| formula | space group | system | method | remark | result |
|---|---|---|---|---|---|
| PbMo2O8(010) surface | P2/c, No. 13 | - | ML-r2SCAN meta-GGA | - | ionization energy 8.7 eV |
| Zr2(CN2)F6 | P4/mbm, No. 127 | - | ML-r2SCAN meta-GGA | - | bulk modulus 84 GPa |
| amorphous SiYNaOx (Si:Y:Na = 61:32:7) | - | - | ML-r2SCAN meta-GGA | a learned potential made the glass | static dielectric constant 8 |
| amorphous Ta85Hf15 oxide | - | - | ML-r2SCAN+rVV10 | a learned potential made the glass | formation energy -3.1 eV/atom |
| SrCaPdO3 | Imm2, No. 44 | neutral O vacancy, O-rich growth conditions | ML-r2SCAN meta-GGA | - | formation energy 2.8 eV |
| Bi2Si3O9 | P63/m, No. 176 | As atom occupying a Si lattice site | ML-HSE06 hybrid DFT | further charges may be stable | transition level above valence band (+1/0) 3.2 eV |
| amorphous AlPrO3 on 4H-SiC | - | - | ML-r2SCAN with hybrid band edges | a learned potential made the glass; this method failed a lab check; 4f levels left out | electron barrier 0.7 eV |
| Ca3V3Zn10Ni2O22 | P-1 | - | ML-r2SCAN+U | - | hole mass 12 m_e |
| Zr2TiAg2(211) surface | P4/mbm, No. 127 | - | ML-r2SCAN meta-GGA | - | work function 3.8 eV |
| CdAl2Te4(102) surface | I-4, No. 82 | - | ML-r2SCAN meta-GGA | - | surface energy 0.4 J/m² |
| 1L-SnO contacted by PdBi2 | - | - | ML-r2SCAN+rVV10 | - | unrelaxed work of separation 0.3 J/m² |
| TiHf2N3 | Immm, No. 71 | - | ML-r2SCAN meta-GGA | - | phonon-limited resistivity at 300 K 21 μΩ cm |
| Ru4Al4O11 | P1, No. 1 | Si atom occupying an Al lattice site | an ML model of the study of a defect (r2SCAN, against HSE06's band edges) | further charges may be stable | defect's formation energy in mid-gap, under the growth that favours it 1.0 eV |
| Ag4YCu(210) surface | Pnma, No. 62 | - | ML-RPBE | - | work function 3.8 eV |
| Na3In4O5 | P6/mmm, No. 191 | - | ML-HSE06 hybrid DFT | - | electronic permittivity 4.7 |
| CoPd14Au | P4/mmm, No. 123 | - | ML-r2SCAN meta-GGA | - | predicted band gap 0.0 eV |
| Ni2Hf3Sn(AsO4)6 | R3, No. 146 | - | ML-HSE06 hybrid DFT | - | formation energy -1.9 eV per atom |
| cubic SrTl(111) deposited on cubic BeSe(100) | - | - | ML-r2SCAN+rVV10 | this method failed a lab check | work of separation 1.2 J/m² |
| Mg3Al2S6(02-21) surface | R3, No. 146 | - | ML-r2SCAN meta-GGA | - | ionization energy 6.3 eV |
| amorphous Si56Y21Al17B6 oxynitride with 13% N | - | - | ML-r2SCAN+rVV10 | a learned potential made the glass | formation energy -2.9 eV/atom |
| Cs7Cu7O12(O2)2 | P-1, No. 2 | - | ML-HSE06 hybrid DFT | without LO-TO splitting | highest zone-center phonon 897 cm⁻¹ |
| Pb4Th3TiO12 | I4mm, No. 107 | Pb vacancy (V_{Pb}) diffusion, ion charge: 2, path: the easiest | ML-r2SCAN on a learned potential's paths | - | migration barrier 2.6 eV |
| Na4As4S3O9 | P-1 | at 300 K | ML-r2SCAN meta-GGA | - | isotopically pure lattice thermal conductivity 0.8 W/(m K) |
| Rb3LiMgCl6(01-12) surface | R-3c, No. 167 | - | ML-r2SCAN+rVV10 | - | surface energy 0.3 J/m² |